# A fitted model's guesses (not simulated directly)

- indium tin magnesium zinc oxide glass (In$_{0.41}$Sn$_{0.22}$Mg$_{0.2}$Zn$_{0.17}$O$_{1.425}$): ML-r²SCAN+rVV10 (remark: a learned potential made the glass) formation energy E$_{f}$ -1.92 eV per atom
- non-crystalline Ni-P-B (9 at.% P and 5 at.% B, balance Ni): ML-DFT-r2SCAN (remark: a learned potential made the glass) formation energy E$_{f}$ -0.06 eV per atom
- non-crystalline Y-Co-B-Ta (34 at.% Co, 22 at.% B and 10 at.% Ta, balance Y): ML-DFT-r2SCAN (remark: a learned potential made the glass) formation energy E$_{f}$ -0.08 eV per atom
- amorphous Al72Y28 oxide: ML-r²SCAN+rVV10 (remark: a learned potential made the glass) formation energy E$_{f}$ -3.42 eV per atom
- aluminum hafnium silicon lanthanum oxide glass (Al$_{0.57}$Hf$_{0.2}$Si$_{0.18}$La$_{0.05}$O$_{1.69}$): ML-r²SCAN+rVV10 (remark: a learned potential made the glass) formation energy E$_{f}$ -3.31 eV per atom
- amorphous Zr73W18Co6Si3: ML-DFT-r2SCAN (remark: a learned potential made the glass) formation energy E$_{f}$ 0.09 eV per atom
- zinc germanium hafnium tin oxide glass (Zn$_{0.35}$Ge$_{0.26}$Hf$_{0.22}$Sn$_{0.17}$O$_{1.65}$): ML-r²SCAN+rVV10 (remark: a learned potential made the glass) formation energy E$_{f}$ -2.18 eV per atom
- amorphous Mo72Al28 oxynitride with 23% N: ML-r²SCAN+rVV10 (remark: a learned potential made the glass) formation energy E$_{f}$ -2.17 eV per atom
- B$_{21.2}$Ba$_{10.4}$Hf$_{6.9}$La$_{4.8}$O$_{44.3}$N$_{12.5}$ glass: ML-r²SCAN+rVV10 (remark: a learned potential made the glass) formation energy E$_{f}$ -2.70 eV per atom
- hafnium scandium zirconium oxide glass (Hf$_{0.69}$Sc$_{0.26}$Zr$_{0.05}$O$_{1.87}$): ML-r²SCAN+rVV10 (remark: a learned potential made the glass) formation energy E$_{f}$ -3.76 eV per atom
- amorphous Ni66B34 oxide: ML-r²SCAN+rVV10 (remark: a learned potential made the glass) formation energy E$_{f}$ -1.90 eV per atom
- non-crystalline Zr-Co (43 at.% Co, balance Zr, 2.380 g/cm3): ML-r²SCAN+rVV10 (remark: a learned potential made the glass) formation energy E$_{f}$ 0.02 eV per atom
- amorphous Ag31Zn31B25Ga13 oxide: ML-r²SCAN+rVV10 (remark: a learned potential made the glass) formation energy E$_{f}$ -1.66 eV per atom
- amorphous Ge48Ga10Sb15Te27: ML-r²SCAN+rVV10 (remark: a learned potential made the glass) formation energy E$_{f}$ 0.05 eV per atom
- Se-Sr glass (45 at.% Sr, balance Se): ML-r²SCAN+rVV10 (remark: a learned potential made the glass) formation energy E$_{f}$ -1.75 eV per atom
- Se-Ge-Te glass (29 at.% Ge and 25 at.% Te, balance Se): ML-r²SCAN+rVV10 (remark: a learned potential made the glass) formation energy E$_{f}$ -0.10 eV per atom